These calculated values have been blurred a little, so none is exact

crystal  symmetry  case  method  remark  result
monoclinic HfO2  -  extra H atom between lattice sites in the first coordination shell of an empty Hf lattice site  approximate HSE06  the host may rearrange around v_Hf–H_i(0); the host may rearrange around v_Hf(0)  binding energy of the neutral pair 5.02 eV
alpha-Al2O3  R-3c  complex of chlorine in place of one oxygen atom and a missing aluminum atom  approximate HSE06  Cl_O–v_Al can rearrange into a lower defect  transition level below conduction band (0/-1) 6.15 eV
monoclinic ZrO2  -  Ca at a Zr site beside C in place of one O atom  approximate HSE06  the host may rearrange around Ca_Zr(0)  charge-neutral pair binding energy 4.82 eV
diamond cubic Si  -  Sn_Si-Co_i complex  approximate HSE06  -  neutral binding energy -0.22 eV
Hf0.5Zr0.5O2 in hafnia's polar orthorhombic form, with Hf and Zr in alternate (001) planes  -  C on O's site next to Mg on Hf's site  approximate HSE06  -  transition level above valence band (-1/-2) 3.66 eV
hexagonal BN  -  vacancy on the N site beside C in place of one B atom  approximate HSE06  C_B–v_N can rearrange into a lower defect  transition level for +2/+1 relative to the VBM 1.04 eV
4H-SiC  P63mc  complex of substitutional aluminum on the silicon sublattice and the carbon vacancy  approximate HSE06  -  location of ε(0/-1) above the valence band edge 2.45 eV
hexagonal GaN  -  nearest-neighbour pair of Ca occupying one Ga site and the Sn-on-Ga substitution  approximate HSE06  -  energy released by the reaction Ca_Ga(-1) + Sn_Ga(+1) → Ca_Ga–Sn_Ga(0) -0.09 eV